Machine-learning estimates, not calculations

rhombohedral perovskite AlLaO3, C–As complex (C_La–As_La) / ML-estimated hybrid DFT (HSE06) (remark: shallow levels aren't counted) / transition level (3+/1+) above E_v: 2.19 eV
4H-SiC (P63mc), S on C's site next to Sc on C's site / ML-estimated hybrid DFT (HSE06) (remark: shallow levels aren't counted) / double donor level (2+/1+) above E_v: 0.96 eV
zincblende GaP (F-43m), Nb–Cd complex (Nb_Ga–Cd_Ga) / ML-estimated hybrid DFT (HSE06) (remark: shallow levels aren't counted) / acceptor ionization energy (0/1-): 1.46 eV
O4SiZr (I41/amd), W–N complex (W_Si–N_O) / estimated hybrid DFT (HSE06) (remark: shallow levels aren't counted) / acceptor ionization energy (0/1-): 5.1 eV
ZB AsGa, F–vacancy complex (F_i–V_As) / surrogate hybrid DFT (HSE06) (remark: shallow levels aren't counted) / transition level (2+/0) above E_v: 0.27 eV
alpha-quartz GeO2 (P3121), K on Ge's site next to interstitial Li / ML-estimated hybrid DFT (HSE06) (remark: shallow levels aren't counted) / acceptor ionization energy (0/1-): 2.09 eV
ferroelectric orthorhombic HfO2, Co–F complex (Co_i–F_O) / ML-estimated hybrid DFT (HSE06) (remark: shallow levels aren't counted) / triple donor level (3+/2+) above E_v: 2.59 eV
InGaZnO4 (P2/m), Ga on In's site next to a vacancy of In, an ordered alloy / ML-hybrid DFT (HSE06) (remark: shallow levels aren't counted) / triple acceptor level (2-/3-) above E_v: 1.6 eV
wurtzite AlN (P63mc), Ga on Al's site next to Se on N's site / ML-estimated hybrid DFT (HSE06) (remark: shallow levels aren't counted) / transition level (3+/1+) above E_v: 0.08 eV
wurtzite OZn (P63mc), defect pair of interstitial vanadium and interstitial H / ML-predicted hybrid DFT (HSE06) (remark: shallow levels aren't counted) / triple donor level (3+/2+) above E_v: 1.35 eV
low quartz (O2Si), vacancy–P complex (V_Si–P_O) / surrogate hybrid DFT (HSE06) (remark: shallow levels aren't counted) / acceptor ionization energy (0/1-): 4.26 eV
sapphire (Al2O3), Zr–B complex (Zr_Al–B_Al) / estimated hybrid DFT (HSE06) (remark: shallow levels aren't counted) / double acceptor level (1-/2-) above E_v: 7.14 eV
Si-I, Fe–Mg complex (Fe_i–Mg_Si) / ML-estimated hybrid DFT (HSE06) (remark: shallow levels aren't counted) / acceptor ionization energy (0/1-): 0.69 eV
β-N4Si3, defect pair of interstitial vanadium and an Y dopant on a Si site / surrogate hybrid DFT (HSE06) (remark: shallow levels aren't counted) / donor level (1+/0) above E_v: 2.91 eV
rutile (O2Ti), defect pair of interstitial vanadium and interstitial Na / ML-hybrid DFT (HSE06) (remark: shallow levels aren't counted) / transition level (4+/3+) above E_v: 2 eV
wurtzite GaN, vacancy–Cl complex (V_N–Cl_N) / estimated hybrid DFT (HSE06) (remark: shallow levels aren't counted) / donor level (1+/0) above E_v: 3.13 eV
2H-MoS2 (P63/mmc), Zn–Be complex (Zn_Mo–Be_Mo) / ML-estimated hybrid DFT (HSE06) (remark: shallow levels aren't counted) / acceptor ionization energy (0/1-): 0.28 eV
MgO (Fm-3m), P–Ag complex (P_Mg–Ag_Mg) / ML-estimated hybrid DFT (HSE06) (remark: shallow levels aren't counted) / triple donor level (3+/2+) above E_v: 1.13 eV
zincblende Si0.5Ge0.5, Mn–Na complex (Mn_i–Na_Ge), modeled as an ordered alloy / ML-predicted hybrid DFT (HSE06) (remark: shallow levels aren't counted) / acceptor ionization energy (0/1-): 0.86 eV
bixbyite In2O3 (Ia-3), H–As complex (H_i–As_In) / surrogate hybrid DFT (HSE06) (remark: shallow levels aren't counted) / transition level (3+/1+) above E_v: 1.78 eV
cubic diamond (C), O–As complex (O_i–As_C) / surrogate hybrid DFT (HSE06) (remark: shallow levels aren't counted) / transition level (1+/1-) above E_v: 2.69 eV
diamond-cubic Ge, Ni–N complex (Ni_i–N_Ge) / ML-estimated hybrid DFT (HSE06) (remark: shallow levels aren't counted) / transition level (1+/1-) above E_v: 0.15 eV
monoclinic Ga2O3, S–Nb complex (S_O–Nb_Ga) / ML-estimated hybrid DFT (HSE06) (remark: shallow levels aren't counted) / transition level (6+/4+) above E_v: 0.75 eV
zincblende CdTe (F-43m), Mo–Cu complex (Mo_Cd–Cu_Cd) / estimated hybrid DFT (HSE06) (remark: shallow levels aren't counted) / acceptor ionization energy (0/1-): 1.05 eV
cubic O3Y2 (Ia-3), La–F complex (La_Y–F_O) / ML-estimated hybrid DFT (HSE06) (remark: shallow levels aren't counted) / double acceptor level (1-/2-) above E_v: 5.62 eV
cubic TeZn, C–As complex (C_Te–As_Zn) / ML-hybrid DFT (HSE06) (remark: shallow levels aren't counted) / transition level (1+/1-) above E_v: 0.19 eV
rutile O2Sn, Co–Ga complex (Co_i–Ga_Sn) / estimated hybrid DFT (HSE06) (remark: shallow levels aren't counted) / donor level (1+/0) above E_v: 2.65 eV
2H-S2W (P63/mmc), N–Fe complex (N_i–Fe_i) / surrogate hybrid DFT (HSE06) (remark: shallow levels aren't counted) / donor level (1+/0) above E_v: 1.02 eV
α-SnO (P4/nmm), Ga on Sn's site next to Re on Sn's site / surrogate hybrid DFT (HSE06) (remark: shallow levels aren't counted) / double donor level (2+/1+) above E_v: 0.34 eV
2H-Se2W (P63/mmc), Fe–B complex (Fe_W–B_W) / surrogate hybrid DFT (HSE06) (remark: shallow levels aren't counted) / triple acceptor level (2-/3-) above E_v: 1.25 eV
zinc-blende InP (F-43m), S on P's site next to interstitial Mn / surrogate hybrid DFT (HSE06) (remark: shallow levels aren't counted) / donor level (1+/0) above E_v: 1.32 eV
h-BN, W–Sb complex (W_B–Sb_B) / ML-estimated hybrid DFT (HSE06) (remark: shallow levels aren't counted) / double donor level (2+/1+) above E_v: 1.83 eV